Estimates from a network trained on simulations for real and hypothetical materials

ML-DFT-r2SCAN run on ScCoPdSn (F-43m) finished: ε2^inter(1.5 eV) = 21.7
ML-DFT-r2SCAN run on LaSc5Ga3 (Pmm2) finished: ε2^inter(1.5 eV) = 25.6
ML-DFT-r2SCAN run on Y4Cu3Ga16 (Pmmn) finished: ε2^inter(1.5 eV) = 41.1
ML-DFT-r2SCAN run on PdInSb (Aem2) finished: ε2^inter(1.5 eV) = 30.5
ML-r2SCAN+rVV10 run on Ba4Sc3Ag2Ir6 (C2/m) finished: ε2^inter(1.5 eV) = 20.6
ML-DFT-r2SCAN run on Co4NiAg5Pt (F-43m) finished: ε2^inter(1.5 eV) = 22.3
ML-DFT-r2SCAN run on La7Sc5Si11Ge7 (Imm2) finished: ε2^inter(1.5 eV) = 25.3
ML-DFT-r2SCAN run on ordered SbAu2Ga0.5Al0.5 (P4/mmm) finished: ε2^inter(1.5 eV) = 31.9
ML-DFT-r2SCAN run on Ta6Os5Sb (Immm) finished: ε2^inter(1.5 eV) = 25.7
ML-DFT-r2SCAN run on Pt2Ag2Au3 (Cmmm) finished: ε2^inter(1.5 eV) = 20.5
ML-DFT-r2SCAN run on ZrGa7Ge4Pt28 (I4/mmm) finished: ε2^inter(1.5 eV) = 33.4
ML-DFT-r2SCAN run on BaPd3Zn9 (C2/m) finished: ε2^inter(1.5 eV) = 22.7
ML-DFT-r2SCAN run on Zr7AlSi3Ge4 (P3m1) finished: ε2^inter(1.5 eV) = 23.7
ML-DFT-r2SCAN run on Ca7Zr2Sn14RuRh7 (Cmcm) finished: ε2^inter(1.5 eV) = 18.7
ML-DFT-r2SCAN run on YIr4P12 (Im-3) finished: ε2^inter(1.5 eV) = 4.48
ML-DFT-r2SCAN run on Nd2GdZrZnCo2 (P2/m) finished: ε2^inter(1.5 eV) = 25.6